Estimated by a model fitted to DFT

{"compound": "NbGa3(001) (I4/mmm)/Pd(111) (Fm-3m) stack", "method": "ML-estimated r²SCAN+rVV10", "work of separation [J/m²]": 3.9}
{"compound": "Fm-3m NbN(100) on P-43m Cu3TaS4(110)", "method": "ML-estimated r²SCAN+rVV10", "remark": "this method failed a lab check: work of separation", "work of separation [J/m²]": 1}
{"compound": "WN(10-10) (P-6m2)/MoSi2(001) (I4/mmm) stack", "method": "ML-estimated r²SCAN+rVV10", "work of separation [J/m²]": 1.8}
{"compound": "ZnSe(110) (F-43m)/Ba3MgNb2O9(11-20) (P-3m1) stack", "method": "ML-estimated r²SCAN+rVV10", "work of separation [J/m²]": 0.9}